Estimates, from a fitted model

Columns: ML-estimated Debye temperature [K]; ML-estimated thermal conductivity [W/(cm K)]; ML-estimated mean atomic volume [Å³ per atom]; ML-estimated isotropic shear modulus [GPa]
NiAs3O9 518, 0.090, 10.77, 67
As2Ni4Sc 370, 0.083, 13.36, 62
Ce3Mn2Ga6 272, 0.0306, 20.2, 45
ScOYTe2 236, 0.0169, 23.5, 28
Ni2TaSm2 195, 0.101, 20.3, 25
CFe 653, 0.264, 8.36, 120
KC2O2 292, 0.0225, 14.70, 12
GeClS 183, 0.0183, 25.8, 9
Mn1.72Zr0.43Ir5B2 322, 0.067, 12.77, 110
Ti0.18W0.82B2 662, 0.377, 8.72, 220
Ta3Pr2Si5 381, 0.112, 18.32, 90
Ag2GaZr 235, 0.280, 17.54, 36
NiS0.38O0.62 441, 0.104, 11.00, 67
Mn20Mo4Se 393, 0.061, 13.21, 74
Cu4AgP0.15As2.85O12 352, 0.0207, 12.08, 33
HgAlBr5 115, 0.00431, 32.8, 6.3
Pt3YbAs 196, 0.084, 17.19, 51
CuGa2O4 517, 0.062, 10.30, 70
BaPd1.25Sb0.2Bi0.8 163, 0.060, 28.2, 21
CaSiHg (No. 186) 266, 0.0223, 22.4, 36
B2Ag2S5 196, 0.0120, 18.99, 10
SrIn4O7 392, 0.0412, 13.43, 56
LuScO3 492, 0.0333, 12.04, 90
Mo5P0.44B2.56 527, 0.237, 11.95, 150
Pd0.1Rh0.9 440, 1.07, 13.89, 130
CoNbTi 370, 0.149, 14.95, 63
Ni4LuTe 277, 0.092, 14.81, 50
Mo2Cu2O7 297, 0.0197, 12.70, 23
Nd2Si5Pt3 (No. 15) 338, 0.119, 17.40, 69
GaZr2O 376, 0.139, 15.90, 72
BClO 243, 0.052, 18.66, 8
In2TeSe4 180, 0.0075, 28.5, 16